Estimates from a network trained on simulations for real and hypothetical materials (not calculations).

ML-r²SCAN gives LaCu7Zn5 (space group Imm2) a reflectance at a wavelength of 550 nm of 66.9 %.